Estimated by a model fitted to DFT

ZnTe (space group F-43m), interstitially diffusing W with charge 0, zinc-blende by surrogate r2SCAN => migration barrier 1.07 eV
SiC, interstitially diffusing Ta in charge state +3, 3C by ML-HSE06 => activation energy for migration 2.13 eV
zinc-blende ZnS, interstitial F atoms, q = -1 by estimated r2SCAN => migration enthalpy 1.2 eV
WS2 (space group P63/mmc), In migration by the interstitial mechanism, bulk 2H, charge +3 by ML-HSE06 => migration barrier 1.17 eV
TiO2 (space group P42/mnm), +2 state of Ta on interstitial sites, rutile by estimated r2SCAN => kinetic barrier to long-range diffusion 2 eV
Ge (space group Fd-3m), interstitial Ni diffusion, diamond-cubic, charge +1 by ML-r2SCAN => migration enthalpy 0.14 eV
CdTe, Sr_Cd-V_Cd pair carrying total charge -2, zinc-blende by estimated r2SCAN => hopping barrier for long-range diffusion 1.48 eV
hafnon, HfSiO4, Br(i) carrying total charge +3 by estimated r2SCAN => migration energy 0.89 eV
TiSi2 (space group Fddd), Ru hopping via vacancies, C54, on Si's site, paired with a vacancy of Si by ML-predicted r2SCAN => kinetic barrier to long-range diffusion 1.43 eV
ZnO (space group P63mc), C hopping via vacancies, wurtzite, on O's site, paired with a vacancy of O, charge -2 by ML-r2SCAN => energy barrier for diffusion (excluding formation) 2.76 eV
Y3Al5O12 (space group Ia-3d), migration of interstitial Fe, garnet, charge 0 by ML-predicted HSE06 => migration enthalpy 0.59 eV
Ga2O3 (space group C2/m), migration of interstitial Au, β-phase, charge -1 by estimated r2SCAN => migration barrier 0.81 eV
orthorhombic NiSi, In on the Ni site paired with a Ni vacancy by estimated r2SCAN => long-range migration barrier 2.51 eV
zinc-blende InP, Zr interstitial, q = 0 by estimated r2SCAN => migration barrier 1.27 eV
GeO2, Ca substituting Ge and migrating via a Ge vacancy [-6], rutile by estimated HSE06 => migration barrier 2.52 eV
bixbyite In2O3, -5 state of In-site Li with an adjacent In vacancy by estimated r2SCAN => diffusion barrier 1.6 eV
bixbyite Y2O3, Mn_Y-V_Y pair in charge state +1 by ML-r2SCAN => migration barrier 2.86 eV
YF3, Sn atom at an interstitial site with charge 0, orthorhombic by ML-predicted r2SCAN => kinetic barrier to long-range diffusion 0.7 eV
Al2O3 (space group R-3c), vacancy-mediated Ni diffusion, corundum, on Al's site, paired with a vacancy of Al, charge -3 by estimated r2SCAN => migration enthalpy 2.3 eV
zinc-blende GaSb, interstitially diffusing Mn in the 0 charge state by estimated r2SCAN => migration enthalpy 0.4 eV
fluorite CaF2, +4 state of Zr interstitial by ML-HSE06 => rate-limiting migration barrier 3.09 eV
Si, Ag(Si) diffusing via V(Si) in the 0 charge state, diamond-cubic by ML-r2SCAN => hopping barrier for long-range diffusion 1.58 eV
rock-salt TiC, Sr_Ti bound to a nearest-neighbour Ti vacancy by surrogate r2SCAN => rate-limiting migration barrier 4.79 eV
diamond, C-site Fe with an adjacent C vacancy carrying total charge -2 by ML-estimated r2SCAN => migration barrier 7.24 eV